Predictions of a model fitted to DFT for known or invented materials (not calculations):

[ML-r2SCAN] monoclinic Sr2La3Ag4 (space group P21/c): predicted band gap = 0.00 eV
[ML-PBEsol] cubic Y4Cd3F18 (space group I-43m): predicted band gap = 4.74 eV
[ML-PBEsol] trigonal Mg3Al3SbGe2O14 (space group P321): predicted band gap = 3.32 eV
[ML-r2SCAN+rVV10] tetragonal BeZnGa2Ge3P6 (space group I-42m): predicted band gap = 0.72 eV
[ML-r2SCAN] cubic Hg4SeS (space group I213): predicted band gap = 0.79 eV
[ML-r2SCAN] orthorhombic Ti12Mn5Nb18Ru25 (space group Fmmm): predicted band gap = 0.00 eV
[ML-r2SCAN+rVV10] tetragonal CsRb2Mg2Br7 (space group I4/mmm): predicted band gap = 4.29 eV
[ML-r2SCAN+U] orthorhombic Sn5V2O8 (space group Immm): predicted band gap = 0.09 eV
[ML-r2SCAN] Mg3Hg2Sn3 (space group C2/m): predicted band gap = 0.00 eV
[ML-r2SCAN+U] rhombohedral Co4Tc3OsO12 (space group R-3): predicted band gap = 0.77 eV
[ML-r2SCAN] hexagonal Hg4In2O7 (space group P63/mmc): predicted band gap = 0.45 eV
[ML-r2SCAN] orthorhombic Sr8Zr23TaO32 (space group Imm2): predicted band gap = 0.00 eV
[ML-r2SCAN] Co4Sn2GeSb6S3 (space group C2/m): predicted band gap = 0.00 eV
[ML-r2SCAN+D4] rhombohedral Li2Bi4Te (space group R-3m): predicted band gap = 0.00 eV
[ML-r2SCAN+U] orthorhombic Sr3Cr2SbO9 (space group Amm2): predicted band gap = 0.00 eV
[ML-r2SCAN] ZrCoGa2 (space group Cmcm): predicted band gap = 0.00 eV
[ML-r2SCAN] AuAl12 (space group P3): predicted band gap = 0.00 eV
[ML-r2SCAN] monoclinic LaP4 (space group P21/c): predicted band gap = 0.37 eV
[ML-r2SCAN] cubic AuTiGa2 (space group Pm-3m): predicted band gap = 0.00 eV
[ML-r2SCAN] Ba8Hf3Ta4O24 (space group P212121): predicted band gap = 3.78 eV
[ML-r2SCAN] monoclinic Tb6C3Te2 (space group C2/m) (remark: 4f levels left out): predicted band gap = 0.00 eV
[ML-rev-vdW-DF2] rhombohedral Lu6Hf9C6N4 (space group R-3c): predicted band gap = 0.00 eV
[ML-r2SCAN] tetragonal Zr10Sc4AlPt5 (space group I4/mmm): predicted band gap = 0.00 eV
[ML-r2SCAN] hexagonal MnAu2 (space group P6/mmm): predicted band gap = 0.00 eV